## intermetallic AlNiCuIn (F-43m)
ML-r2SCAN results
elastic stiffness constant C44: 89 GPa

## MoSi12Ca3 (P4/mmm)
ML-r2SCAN results
electrical resistivity times electron mean free path (ρ·λ) for transport along the best axis: 20 ×10⁻¹⁶ Ω m²